Q: What does ML-r2SCAN+rVV10, without spin-orbit coupling, averaged at 300 K, over all directions give for Al3Tl2In9Ag6Te6Se14 (C2)?
A: The direction-averaged hole mass is 1.3 mₑ.

Q: What does ML-r2SCAN+U give for triclinic Ni₃Li₂O₆ (P1̄, #2)?
A: The rigidity modulus is 69 GPa.

Task: estimate the ML model of a dielectric-dependent hybrid with spin–orbit coupling result for the junction between YInO₃ and PbZrO₃, coherently strained to (001)-oriented SrHf₀.₅Sn₀.₅O₃ (remark: this method failed a lab check).
Answer: valence band lineup (YInO₃ measured from PbZrO₃) -0.7 eV

Task: estimate the ML-r²SCAN result for tetragonal In₅Sc₄Mg (P4/mmm, #123).
Answer: intraband plasma frequency 3.7 eV

Task: estimate the ML-HSE06 with spin–orbit coupling result for In0.1875Al0.1875Ga0.625N/In0.1875Ga0.8125N on ZnO(10−10) (remark: this method failed a lab check).
Answer: conduction band lineup (In₀.₁₈₇₅Ga₀.₈₁₂₅N measured from In₀.₁₈₇₅Al₀.₁₈₇₅Ga₀.₆₂₅N) -0.2 eV

Q: What does ML-r²SCAN give for a crystalline Ta₃MoN₄ gate electrode on a-ZrO₂ (remark: a learned potential made the glass)?
A: The work of adhesion Wad for rigid separation is 1.4 J m⁻².

Task: estimate the ML-r²SCAN result for neutral V_Sn in rhombohedral SnZn₂O₄ (R3̄, #148) (at the Sn-rich extreme).
Answer: formation energy 9.4 eV

Q: What does ML-r2SCAN+rVV10 with HSE06 band edges give for the LaSF(001) [P4/nmm]/ZnS(110) [F4̄3m] heterojunction?
A: The valence band lineup (LaSF measured from ZnS) is -0.7 eV.

Task: estimate the ML-r²SCAN result for a pair of Cu_S and S_Cu antisite defects in monoclinic Cu₃KS₂ (C2/m, #12) (charge: 0).
Answer: E_f (close antisite pair) 2.9 eV

Task: estimate the ML-r2SCAN with HSE06's shift result for amorphous 83TiO₂–8.8Bi₂O₃–8.2Al₂O₃ (mol%) (remark: a learned potential made the glass; this method failed a lab check).
Answer: estimated band gap energy by the Tauc method 3.9 eV

Task: estimate the ML-r²SCAN result for monoclinic FeIn₄AlCa₃N₈ (P2₁, #4).
Answer: ε_elec from r2SCAN 6.6

Q: What does ML-r2SCAN+rVV10 give for R-3c LaAlO3(10-14) on I4/mmm Sr4P2O(001) (remark: this method failed a lab check)?
A: The W_sep is 0.9 J m⁻².

Q: What does ML-r²SCAN give for a W₃Al gate electrode on a-HfO₂ (remark: a learned potential made the glass)?
A: The work of adhesion Wad for rigid separation is 2.6 J m⁻².

Q: What does ML-r2SCAN+rVV10 give for I4/mmm WSi2(110) on P3221 SiO2(01-11) (remark: this method failed a lab check)?
A: The W_sep is 1.5 J m⁻².

Task: estimate the ML-RPBE result for a B2 ZnGd(110) slab.
Answer: hydrogen adsorption energy calculated with the RPBE functional -0.6 eV

Task: estimate the ML-r2SCAN+rVV10 result for monoclinic AcAuBaSe₃ (P2₁/m, #11).
Answer: mh* 0.8 mₑ